Approximate values: calculated results with some random noise added.

For the transition level above valence band (+1/0) for the point defect V<sub>N</sub> in GaN, the approximate HSE06 hybrid DFT value is about 3.46 eV.
Estimated transition level above valence band (-2/-4) for a nearest-neighbor P<sub>Si</sub>–N<sub>O</sub> pair in zircon-type HfO<sub>4</sub>Si (remark: N_O–P_Si(-4) has rearranged away from the named sites; some electrons of N_O–P_Si(-4) may be the host's own) (approximate PBE0): about 7.31 eV.
At the approximate r2SCAN meta-GGA level, the upper bound on the migration barrier (within the (0 0 1) plane) for Sb migration by the interstitial mechanism in InGaZnO4 (P2/m, ordered crystalline, charge +5) (remark: In r2SCAN a form with the displaced host atom further from the guest, or the host further rearranged, lies up to 0.8 eV below the lowest compact form; The lowest form's or the saddle's largest moves, in the smaller cell and then in HSE06, add up to over 0.8 Å, so HSE06's value is less sure) is about 2.6 eV.
Result for the AlAsP (P fraction 0.1875)/AlAsP (P fraction 0.4375) interface grown on AlAs<sub>0.8125</sub>P<sub>0.1875</sub>(110), approximate HSE06+SOC level, electron barrier from the first layer into the second: about -0.3 eV.
Method: approximate HSE06 hybrid DFT; property: migration barrier (in all three dimensions); structure: H<sub>i</sub> diffusion in bixbyite O<sub>3</sub>Sc<sub>2</sub> (No. 206, q = +1); value: about 1.04 eV.
With approximate HSE06 hybrid DFT, the metastable transition level below conduction band (+5/+4) for a nearest-neighbor N<sub>O</sub>–Ca<sub>Y</sub> pair in C-type O<sub>3</sub>Y<sub>2</sub> (remark: the host may rearrange around Ca_Y–N_O(+5); Ca_Y–N_O(+5) may not be converged) is 6.0 eV.
For a nearest-neighbor Mg<sub>B</sub>–C<sub>B</sub> pair in c-BN, approximate r2SCAN meta-GGA gives the transition level above valence band (0/-2) as 4.64 eV.
